# Properties predicted by machine learning for materials that may not exist (not simulated directly)

Calculations on AcSeBr (space group P2₁/c) with ML-r2SCAN+rVV10 yield an electron effective mass of 0.84 mₑ. With ML-DFT-r2SCAN, we obtain for Li₆ThAl₂Po₃S₁₄ (space group C2/c) an electron effective mass of 1.08 mₑ. With ML-DFT-r2SCAN, we obtain for CoHfF7 (space group P21) an electron effective mass of 26.9 mₑ. Calculations on the strontium molybdenum oxide Sr₂MoO₅ (space group Pna2₁) with ML-DFT-r2SCAN yield an electron effective mass of 5.8 mₑ.